# Machine-learning estimates (not first-principles results)

ML-r2SCAN run on HfSc3Ti in P-4m2 finished: reflectance (633 nm) = 53.2 %
ML-r²SCAN+SOC run on Zn2H3ClO3 in R-3c finished: r2SCAN gap with the coupling = 3.76 eV
ML-r²SCAN+rVV10 and r²SCAN run on C16H16O5 in P21 finished: electron Frohlich coupling = 4.0
ML-r²SCAN+rVV10 with HSE06 band edges run on Sr5CaGa6Ge6S27 in P2_1, Ho_Sr, optimal growth conditions for forming the defect (remark: further charges may be stable) finished: formation energy with Fermi level at valence band top (charge 0) = 1.79 eV
ML-r2SCAN run on Yb2Pb2O7 in Fd-3m, 300 K finished: median speed (heat carriers) = 2.54 km/s
ML-r²SCAN+rVV10 run on a-H19N42O7Si32 (2.644 g/cm3) (remark: a learned potential made the glass; the potential biases the coordination) finished: mean coordination = 3.4
ML-r²SCAN+SOC run on CeCuSiO5 in C2/c finished: conduction spin splitting = 0.0 meV
ML-r²SCAN+U and HSE06 run on TiMo2O3(PO4)(P2O7) in P63mc finished: largest shear d = 2.92 pC/N
ML-r2SCAN run on LaSbS in P2_13, 300 K finished: median lifetime (heat carriers) = 13.1 ps
ML-r2SCAN run on HfZr9Mn2 in P4/mmm finished: resistivity times mean free path along best axis = 12.8 ×10⁻¹⁶ Ω m²
ML-r²SCAN+SOC run on C2H4K2F2O6S2 in P21/c finished: conduction spin splitting coefficient α = 0.0000 eV Å
ML-r²SCAN+rVV10 run on Ba10H5Br3Cl2O5 (1110) surface in I-4m2 finished: estimated gap at face = 2.76 eV